Machine-learning estimates, not calculations

[ML-HSE06] diamond cubic Si [Fd-3m], Na on Si's site next to S on Si's site: binding energy of the pair in charge state +1 = 2.36 eV
[ML-estimated HSE06] beta-Si3N4 [P63/m], complex of Ca occupying one Si site and the S_N substitutional defect at nearest-neighbour separation (remark: shallow levels aren't counted): +2/+1 level, VBM-referenced = 0.12 eV
[ML-HSE06] monoclinic HfO2, Be occupying one Hf site in the first coordination shell of the S_O substitutional defect (remark: shallow levels aren't counted): transition level below conduction band (+4/+2) = 4.11 eV
[ML-HSE06] α-Al2O3, nearest-neighbor pair of a Lu_Al substitution and substitutional C on the Al sublattice: binding energy of the pair in charge state -5 = 3.45 eV
[ML-estimated HSE06] monoclinic ZrO2 [P21/c], N_i defect with Cu at a site normally held by Zr as its nearest neighbour: binding energy (positive if they attract) (Cu_Zr(-3) + N_i(-1) → Cu_Zr–N_i(-4)) = 0.11 eV
[ML-estimated HSE06] BN [F-43m], Lu_B-S_N complex (remark: shallow levels aren't counted): transition level above valence band (0/-1) = 5.69 eV
[estimated r2SCAN] WSe2 [P63/mmc], Lu interstitial in the +3 charge state, bulk 2H: rate-limiting migration barrier = 1.62 eV
[estimated HSE06] c-In2O3, substitutional N on the O site paired with S at a site normally held by O at nearest-neighbour distance: reaction energy gain for N_O(+1) + S_O(+2) → N_O–S_O(+3) = 1.53 eV
[ML-predicted HSE06] zinc-blende GaAs, complex of an As atom occupying a Ga site and substitutional In on the Ga sublattice (remark: shallow levels aren't counted): transition level above valence band (+1/0) = 0.81 eV
[estimated HSE06] wurtzite GaN, Mo on Ga's site next to interstitial H: binding energy (positive if they attract) (Fermi level at the valence band's top) = -1.26 eV
[ML-predicted HSE06] rutile GeO2, K at a site normally held by Ge immediately neighbouring Sb at a site normally held by Ge (remark: shallow levels aren't counted): +1/0 level relative to the VBM = 0.62 eV
[surrogate HSE06] wurtzite ZnO, nearest-neighbour pair of Sn at a site normally held by Zn and the Cr_i defect (remark: shallow levels aren't counted): +1/0 thermodynamic level (from VBM) = 2.34 eV
[ML-predicted HSE06] 4H-silicon carbide [P6₃mc], Li interstitial defect neighboring a vanadium dopant on a Si site (remark: shallow levels aren't counted): (+2/+1) defect level below the bottom of the conduction band = 2.51 eV
[ML-HSE06] fluorite CeO2, Be on Ce's site next to Sn on Ce's site (remark: shallow levels aren't counted): thermodynamic charge transition level (+2/+1) from the valence band = 0.66 eV
[surrogate HSE06] zircon-type HfSiO4, Al replacing a Si atom next to Ge at a Si site (remark: shallow levels aren't counted): position of the 0/-1 level above the VBM = 0.72 eV
[ML-HSE06] rutile TiO2 [P42/mnm], Fe on Ti's site next to interstitial Fe (remark: shallow levels aren't counted): transition level above valence band (+2/+1) = 1.26 eV